Surrogate-model predictions

compound  symmetry  system  functional  remark  result
baddeleyite-type HfO2  -  complex formed by fluorine at an interstitial site and iron on the hafnium site (F(i)–Fe(Hf))  ML-HSE06  shallow levels aren't counted  (0/1-) CTL below the CBM 4.55 eV
α-quartz SiO2  No. 154  complex formed by tellurium on the oxygen site and carbon on the oxygen site (TeO–CO)  ML-estimated HSE06  shallow levels aren't counted  donor ionization energy (1+/0) 4.74 eV